A fitted model's guesses.

La0.44Si0.42Al0.09Ti0.05O1.74 glass was studied in an ML model of a learned potential, where its ρ_mass equals 4.40 g/cm3. amorphous Sb53Al47 oxide was studied in an ML model of a learned potential, where its ρ_mass equals 4.01 g/cm3. Ge0.52Al0.4Sc0.08O1.76 glass was studied in an ML model of a learned potential, where its ρ_mass equals 3.38 g/cm3. Within an ML model of a learned potential, Si0.76Ta0.24O2.12 glass is found to have a ρ_mass of 3.36 g/cm3. amorphous Si61Y20Al19 oxide was studied in an ML model of a learned potential, where its ρ_mass equals 2.90 g/cm3. silicon scandium oxynitride glass (Sc/(Si+Sc) = 0.05, N/(N+O) = 0.36) was studied in an ML model of a learned potential, where its ρ_mass equals 2.64 g/cm3. Within an ML model of a learned potential, Se0.47Ga0.4Sb0.13 glass is found to have a ρ_mass of 4.86 g/cm3. Within an ML model of a learned potential, amorphous Si56Al36Y8 oxynitride with 30% N is found to have a ρ_mass of 2.96 g/cm3.